SrSb₂O₆ (112̄0)/cubic C (110) interface by ML-r2SCAN+rVV10 with HSE06 band edges -> valence band lineup (SrSb₂O₆ measured from C) -2.23 eV
rhombohedral InSe (0001)/SrV₂O₆ (001) interface by ML-r2SCAN+rVV10 with HSE06 band edges -> valence band lineup (InSe measured from SrV₂O₆) 2.50 eV
TiO₂ (100) [P4₂/mnm]/CaO₂ (001) interface by ML-r2SCAN+rVV10 with HSE06 band edges -> valence band lineup (TiO₂ measured from CaO₂) -1.59 eV
InGaP₂ (001) [zincblende (100)]/cubic LaAlO₃ (110) interface by ML-r2SCAN+rVV10 with HSE06 band edges -> valence band lineup (InGaP₂ measured from LaAlO₃) 3.14 eV
Fm-3m PbSe(110) on Fm-3m SrS(100), fit 2 by ML-r2SCAN+rVV10 with HSE06 band edges -> valence band lineup (PbSe measured from SrS) 1.37 eV
AlF₃ (011̄2)/tetragonal ZrO₂ (001) interface by ML-r2SCAN+rVV10 with HSE06 band edges -> valence band lineup (AlF₃ measured from ZrO₂) -2.87 eV
BaCu₂S₂ (100)/GaP (110) interface by ML-r2SCAN+rVV10 with HSE06 band edges -> valence band lineup (BaCu₂S₂ measured from GaP) 0.15 eV
GaBO₃ (101̄4)/CuInSe₂ (110) interface by ML-r2SCAN+rVV10 with HSE06 band edges -> valence band lineup (GaBO₃ measured from CuInSe₂) -3.73 eV
MgF₂ (101)/CaSe (100) interface by ML-r2SCAN+rVV10 with HSE06 band edges -> valence band lineup (MgF₂ measured from CaSe) -5.28 eV
Pnma CaZrO3(001) on P-4m2 AlGaAs2(100) [zincblende (110)] by ML-r2SCAN+rVV10 with HSE06 band edges -> valence band lineup (CaZrO₃ measured from AlGaAs₂) -3.59 eV
B₂O₃ (011̄1)/Bi₂SiO₅ (110) interface by ML-r2SCAN+rVV10 with HSE06 band edges -> valence band lineup (B₂O₃ measured from Bi₂SiO₅) -1.99 eV
rhombohedral InSe (0001)/HfSe₂ (0001) interface by ML-r2SCAN+rVV10 with HSE06 band edges -> valence band lineup (InSe measured from HfSe₂) 0.17 eV
cubic C (111)/Ca₃SnO (110) interface, coincidence cell 3 by ML-r2SCAN+rVV10 with HSE06 band edges -> valence band lineup (C measured from Ca₃SnO) -1.93 eV
YN (100)/RbSmSe₂ (0001) interface by ML-r2SCAN+rVV10 with HSE06 band edges (remark: 4f levels left out) -> valence band lineup (YN measured from RbSmSe₂) -1.05 eV
cubic La₂O₃ (110)/GaSb (110) interface by ML-r2SCAN+rVV10 with HSE06 band edges -> valence band lineup (La₂O₃ measured from GaSb) -2.79 eV
CaAl₄O₇ (100)/AlGaN₂ (010) [wurtzite (10-10)] interface by ML-r2SCAN+rVV10 with HSE06 band edges -> valence band lineup (CaAl₄O₇ measured from AlGaN₂) -1.16 eV
Fm-3m Mg2Ge(110) on P-3m1 MgAl2C2(0001), fit 2 by ML-r2SCAN+rVV10 with HSE06 band edges -> valence band lineup (Mg₂Ge measured from MgAl₂C₂) 0.66 eV
hexagonal GaN (112̄0)/CaTiO₃ (100) interface by ML-r2SCAN+rVV10 with HSE06 band edges -> valence band lineup (GaN measured from CaTiO₃) 1.86 eV
LiF (100)/4H SiC (101̄0) interface by ML-r2SCAN+rVV10 with HSE06 band edges -> valence band lineup (LiF measured from SiC) -5.09 eV
hexagonal MoS₂ (0001)/CaF₂ (110) interface, coincidence cell 3 by ML-r2SCAN+rVV10 with HSE06 band edges -> valence band lineup (MoS₂ measured from CaF₂) 3.28 eV
Rb₂O (111)/Si (100) interface by ML-r2SCAN+rVV10 with HSE06 band edges -> valence band lineup (Rb₂O measured from Si) -0.27 eV
La₂Hf₂O₇ (110)/BaSnO₃ (110) interface by ML-r2SCAN+rVV10 with HSE06 band edges -> valence band lineup (La₂Hf₂O₇ measured from BaSnO₃) 0.62 eV
Fm-3m LaN(100) on Fd-3m Si(100), fit 2 by ML-r2SCAN+rVV10 with HSE06 band edges -> valence band lineup (LaN measured from Si) -0.53 eV
Ca₂SnO₄ (010)/Tl₃Ta₆O₁₁ (0001) [P3̄m1] interface by ML-r2SCAN+rVV10 with HSE06 band edges -> valence band lineup (Ca₂SnO₄ measured from Tl₃Ta₆O₁₁) -2.65 eV